Surrogate-model predictions

Crystal  Symmetry  Case  Theory  Result
rutile SnO2  P42/mnm  Li substituting for Sn beside C substituting for O  ML-HSE06  charge-neutral pair binding energy 7.66 eV
HfZrO4  Pc  interstitial K atom paired with In occupying one Zr site at nearest-neighbour distance, an ordered alloy  estimated HSE06  fixed-charge binding energy for In_Zr(0) + K_i(+1) → In_Zr–K_i(+1) 0.23 eV
InGaZnO4  P2/m  Al_Zn-Cd_Ga complex, an ordered alloy  estimated HSE06  binding energy (positive if they attract) (Al_Zn(+1) + Cd_Ga(-1) → Al_Zn–Cd_Ga(0)) 0.46 eV
theta-Al2O3  -  substitutional beryllium on the aluminum sublattice next to molybdenum on the aluminum site  ML-HSE06  association energy for Be_Al(0) + Mo_Al(+2) → Be_Al–Mo_Al(+2) 1.31 eV
diamond cubic Si  -  one Cl atom in an interstitial position immediately neighbouring one Li atom in an interstitial position  surrogate HSE06  defect-pair binding energy for Cl_i(0) + Li_i(+1) → Cl_i–Li_i(+1) 0.36 eV
zinc-blende AlAs  -  Mg_Al-W_Al pair  surrogate HSE06  binding energy (positive if they attract) (between neutral defects) 1.87 eV
4H-SiC  -  Sr replacing a Si atom beside In at a Si site  estimated HSE06  defect-pair binding energy for In_Si(-1) + Sr_Si(-2) → In_Si–Sr_Si(-3) -0.82 eV
zinc-blende GaAs  -  Li on Ga's site next to Se on As's site  ML-estimated HSE06  equilibrium binding energy at the conduction band's bottom 1.08 eV
germanium  -  nearest-neighbor pair of Te in place of one Ge atom and an Al atom occupying a Ge site  estimated HSE06  binding energy at E_F = the valence band's top 0.84 eV
wurtzite GaN  -  complex of an extra K atom between lattice sites and C substituting for N at nearest-neighbour separation  ML-HSE06  binding energy with pair and constituents neutral 3.08 eV
GaSb-I  -  Cl on Sb's site next to a vacancy of Ga  ML-predicted HSE06  binding energy (positive if they attract) (Cl_Sb(+2) + v_Ga(-2) → Cl_Sb–v_Ga(0)) 1.8 eV
zinc-blende BAs  -  Mn at an interstitial site as a nearest neighbour of a single Y atom replacing B  ML-estimated HSE06  defect-pair binding energy for Y_B(0) + Mn_i(0) → Y_B–Mn_i(0) 0.25 eV
wurtzite BeO  -  V_Be-Na_i complex  surrogate HSE06  binding energy (positive if they attract) (v_Be(-1) + Na_i(+1) → v_Be–Na_i(0)) 2.31 eV
cubic BN  -  nearest-neighbour configuration of In on the B sublattice and substitutional Li on the B site  surrogate HSE06  binding energy of the -2 complex -0.03 eV
fluorite CaF2  -  complex of a Mo atom occupying a Ca site and a Cl interstitial  ML-HSE06  binding energy evaluated at the conduction band's bottom -0.06 eV
C  Fd-3m  P on C's site next to interstitial H  ML-HSE06  binding energy (positive if they attract) (Fermi level at mid-gap) 0.21 eV
wurtzite ZnO  P63mc  Sc occupying one Zn site and substitutional Si on the O site side by side  estimated HSE06  complex binding energy with E_F at the conduction band's bottom 0.03 eV
polar orthorhombic HfO₂  No. 29  vanadium in an interstitial position complexed with an Ag dopant on a Hf site  ML-estimated HSE06  binding energy Eb for Ag_{Hf}⁻³ + vanadiumᵢ⁺³ → (Ag_{Hf}-vanadiumᵢ)⁰ (positive = bound) 2.86 eV
wurtzite AlN  -  Ni_Al substitution paired with a Be_i interstitial  estimated HSE06  equilibrium binding energy at the conduction band's bottom 0.97 eV
sinoite (Si2N2O)  -  nearest-neighbor pair of interstitial iron and a Cl_i interstitial  estimated HSE06  energy lowering upon pairing, Cl_i(+1) + Fe_i(+1) → Cl_i–Fe_i(+2) -0.28 eV
zinc-blende GaP  -  Cd_Ga-N_i pair  surrogate HSE06  fixed-charge binding energy for Cd_Ga(-1) + N_i(0) → Cd_Ga–N_i(-1) 0.16 eV
zinc-blende ZnS  -  Ni_i defect immediately neighbouring the C_i defect  ML-HSE06  reaction energy gain for C_i(-2) + Ni_i(0) → C_i–Ni_i(-2) 0.88 eV
2H-WSe2  P63/mmc  interstitial fluorine beside magnesium in place of one tungsten atom  estimated HSE06  E_B (neutral) 0.93 eV
alpha-quartz GeO2  P3121  Si_Ge-Co_i pair  ML-estimated HSE06  binding energy (positive if they attract) (Si_Ge(0) + Co_i(+1) → Si_Ge–Co_i(+1)) -0.02 eV
rhombohedral LaAlO3  -  nearest-neighbour configuration of substitutional Ta on the Al site and the Sr_La substitutional defect  surrogate HSE06  binding energy for all-neutral constituents 4.94 eV
hafnon (HfSiO4)  -  Mo occupying one Si site with the Cd_Hf substitutional defect as its nearest neighbour  ML-HSE06  pair binding energy (Cd_Hf(-2) + Mo_Si(-1) → Cd_Hf–Mo_Si(-3)) -0.35 eV
β-Ga2O3  -  single Mn interstitial in the first coordination shell of a single Cu interstitial  surrogate HSE06  neutral binding energy 0.46 eV
bulk 2H-WS2  -  Mg_W-F_i pair  ML-HSE06  binding energy (Fermi level at the valence band's top) 0.89 eV
cubic In2O3  -  interstitial Na next to a single O interstitial  surrogate HSE06  binding energy (positive if they attract) (Na_i(+1) + O_i(+1) → Na_i–O_i(+2)) -0.2 eV
cubic Y2O3  Ia-3  Ba substituting for Y paired with substitutional P on the O sublattice  estimated HSE06  association energy for Ba_Y(-1) + P_O(+7) → Ba_Y–P_O(+6) 2.82 eV
α-SnO  P4/nmm  Ga substituting for Sn with Ti on the Sn sublattice as its nearest neighbour  surrogate HSE06  binding energy (positive if they attract) (Ga_Sn(+1) + Ti_Sn(0) → Ga_Sn–Ti_Sn(+1)) -0.01 eV
cuprite Cu2O  -  first-neighbour pair formed by the H interstitial and As substituting for O  ML-HSE06  binding energy of the complex formed via As_O(-1) + H_i(0) → As_O–H_i(-1) 0.11 eV